# Surrogate-model predictions

Calculations on a native Al interstitial in CsAl2BiS5 (No. 62) (in the growth that favours it most) with ML-r²SCAN+rVV10 with HSE06 band edges (remark: further charges may be stable) yield a formation energy with Fermi level in mid gap of 2.12 eV. Calculations on interstitial H in LiTaS2 (P63/mmc) with an ML model of the study of a defect (r²SCAN+rVV10, against HSE06's band edges) (remark: further charges may be stable) yield a defect's formation energy in mid-gap, under the growth that favours it of 1.81 eV.